# Predictions of a model fitted to DFT for possibly hypothetical materials (not first-principles results)

crystal; symmetry; case; functional; remark; result
N2RbTa; Fd-3m, no. 227; V_Rb; ML-DD-RSH-CAM; further charges may be stable; transition level ε(+/0) measured from the VBM 0.20 eV
Cu2Mg3S4(0001) surface; R-3m, no. 166; from the bulk band edges; ML-r²SCAN; -; valence band maximum below the vacuum level 4.80 eV
CsF4Tl(100) surface; Pbcm, no. 57; -; ML-r²SCAN; -; valence band maximum below the vacuum level 7.41 eV
interface of HgCdS (Hg fraction 0.625) with InAlAs (In fraction 0.0625), strained to InP (110); -; -; ML-HSE06+SOC; this method failed a lab check; band offset VBM(Hg0.625Cd0.375S) − VBM(In0.0625Al0.9375As) -0.50 eV
Sc2SiTe; R-3m, no. 166; -; an ML model of the bands' velocities (r2SCAN, with PBEsol's spin-orbit correction); -; r2SCAN plasma frequency 2.38 eV
film of zircon-type NbBO4(100) on tetragonal ZrAl3(001); -; -; ML-r2SCAN+rVV10; this method failed a lab check; work of separation 2.11 J/m^2
Co2Ga2SrY; P-3m1, no. 164; -; ML-r²SCAN; -; bulk modulus 61 GPa
SrHfS3 (strontium hafnium sulfide); Pmc2_1, no. 26; (102)-oriented surface; ML-r²SCAN; -; surface energy per unit area 0.68 J/m^2
Hg2Cd2TeS3; C2; temperature: 300; ML-r2SCAN+rVV10; -; average LTC at 300 K excluding isotope scattering, from r2SCAN Boltzmann transport calculations 0.53 W/m-K
HfRbSeTe2Tl; C222, no. 21; -; ML-r²SCAN; -; bulk modulus 15.7 GPa
BaSrCu2S3; P212121; -; ML-r²SCAN; -; estimated bandgap energy 1.58 eV
Be4Ru(112) surface; Cmcm, no. 63; -; ML-GGA-PBEsol; -; workfunction 5.00 eV